ML estimates:

We ran ML-DFT (r2SCAN) on NiZn3O4 in Cm and found that its electronic polarisability is 12.1 Å³ per formula unit.
When Cl5OTe7W in Pcca (at 300 K) is calculated with ML-r2SCAN+rVV10, the median lifetime (heat carriers) is 9.3 ps.